Surrogate-model predictions

Calculations on AlTi4N3(0001) (P6_3/mmc) on top of barium antimonate (10-11) (P-31m) with ML-estimated r²SCAN+rVV10 (remark: this method failed a lab check: work of separation) yield a work of separation of 5.31 J/m^2.
Calculations on HfRu(111) (Pm-3m) on top of iridium(111) (Fm-3m) with ML-estimated r²SCAN+rVV10 yield a work of separation of 4.88 J/m^2.
With ML-estimated r²SCAN+rVV10, we obtain for Zr3Al3C5(0001) (P6_3/mmc) on top of yttrium monosilicide (010) (Cmcm) a work of separation of 1.92 J/m^2.
Calculations on P6/mmm VB2(10-11) on Fm-3m ZrN(100) with ML-estimated r²SCAN+rVV10 yield a work of separation of 2.12 J/m^2.
With ML-estimated r²SCAN+rVV10, we obtain for zirconium silicon selenide (001) (P4/nmm) on top of LuMg(110) (Pm-3m) a work of separation of 1.64 J/m^2.
Calculations on cobalt(110) (Fm-3m) on top of copper(111) (Fm-3m) with ML-estimated r²SCAN+rVV10 yield a work of separation of 3.3 J/m^2.
With ML-estimated r²SCAN+rVV10, we obtain for P6/mmm YSi2(11-20) on Pnma SrY2O4(100) (remark: this method failed a lab check: work of separation) a work of separation of 0.67 J/m^2.
With ML-estimated r²SCAN+rVV10, we obtain for TbZn(111) (Pm-3m) on top of nickel monosilicide (001) (Pnma) a work of separation of 3.18 J/m^2.
With ML-estimated r²SCAN+rVV10, we obtain for TaRu(101) (P4/mmm) on top of pentatantalum trisilicide (110) (I4/mcm) a work of separation of 4.51 J/m^2.
With ML-estimated r²SCAN+rVV10, we obtain for tungsten disilicide (001) (I4/mmm) on top of copper disulfide (110) (Pa-3) a work of separation of 1.84 J/m^2.
Calculations on CuAu(101) on HfO2(110) (polar orthorhombic hafnia structure) with ML-estimated r²SCAN+rVV10 (remark: this method failed a lab check: a work of adhesion's change between two substrates) yield a work of separation of 1.24 J/m^2.
Calculations on P6/mmm YSi2(10-10) on P-6m2 NbN(10-11) with ML-estimated r²SCAN+rVV10 yield a work of separation of 3.08 J/m^2.
Calculations on Pd7Se4(110) (P2_12_12) on top of phosphorus(010) (Cmce) with ML-estimated r²SCAN+rVV10 (remark: this method failed a lab check: work of separation) yield a work of separation of 1.28 J/m^2.
Calculations on the interface between iron(110) and Zr-ended strontium zirconate (101) with ML-estimated r²SCAN+rVV10 (remark: this method failed a lab check: a work of adhesion's change between two substrates) yield a work of separation of 1.69 J/m^2.
With ML-estimated r²SCAN+rVV10, we obtain for I4/mcm Ta2B(001) on I41md NbP(101) a work of separation of 4.36 J/m^2.
Calculations on Sr2Nb5O9(001) (P4/mmm) on top of indium arsenide (100) (F-43m) with ML-estimated r²SCAN+rVV10 (remark: this method failed a lab check: work of separation) yield a work of separation of 1.25 J/m^2.
With ML-estimated r²SCAN+rVV10, we obtain for cadmium sulfide (100) (F-43m) on top of indium monosulfide (100) (Pnnm) a work of separation of 0.24 J/m^2.
With ML-estimated r²SCAN+rVV10, we obtain for aluminum titanate (010) (Cmcm) on top of cesium fluoride (110) (Fm-3m) a work of separation of 0.98 J/m^2.
With ML-estimated r²SCAN+rVV10, we obtain for YPd3(100) (Pm-3m) on top of SrTl(110) (Pm-3m) a work of separation of 2.6 J/m^2.
Calculations on the interface between rhenium(0001) and vanadium disilicide (0001) with ML-estimated r²SCAN+rVV10 (remark: this method has passed no lab check, and failed one on pairs that react) yield a work of separation of 4.92 J/m^2.
Calculations on titanium ditelluride (0001) (P-3m1) on top of Ru7B3(0001) (P6_3mc) with ML-estimated r²SCAN+rVV10 yield a work of separation of 2.3 J/m^2.
With ML-estimated r²SCAN+rVV10, we obtain for Sn(100) on Mo-ended Mo3Si(110) (A15 structure) (remark: this method has passed no lab check, and failed one on pairs that react) a work of separation of 3.09 J/m^2.
With ML-estimated r²SCAN+rVV10, we obtain for palladium diantimonide (100) (Pa-3) on top of indium(001) (I4/mmm) a work of separation of 1.14 J/m^2.
With ML-estimated r²SCAN+rVV10, we obtain for copper(111) (Fm-3m) on top of samarium oxysulfide (01-11) (P-3m1) (remark: this method failed a lab check: work of separation) a work of separation of 0.98 J/m^2.